- MgZr2Cd2In2Cu2Se9 [P-1], T = 300 K: ML-r²SCAN+rVV10 heat-capacity-weighted anharmonic linewidth (% of frequency) 7.23
- Zn4Sb3AsH4O12 [Pc]: ML-r²SCAN shifted to the HSE06 gap threshold energy for direct absorption of 1 per micrometer 3.85 eV